Estimated by a model fitted to DFT

Formula; Case; Theory; Neutral binding energy [eV]
zircon, ZrSiO4; O interstitial beside N at an O site; ML-HSE06; 1.18